Machine-learning estimates, not calculations

Al2O3 [C2/m], P migration by the vacancy mechanism, θ-phase, on O's site, paired with a vacancy of O, charge +1 by ML-DFT-r2SCAN => migration barrier 2.87 eV
polar orthorhombic HfO2, vacancy-assisted diffusion of substitutional sulfur on oxygen sites, 2- charge state by ML-DFT-r2SCAN => migration barrier 3.22 eV
MgO [Fm-3m], Ti migration by the vacancy mechanism, rock-salt, on Mg's site, paired with a vacancy of Mg, charge -2 by estimated DFT-HSE06 => migration barrier 2.49 eV
zinc-blende AlAs, germanium hopping between interstitial positions, neutral charge state by ML-predicted DFT-HSE06 => migration barrier 0.99 eV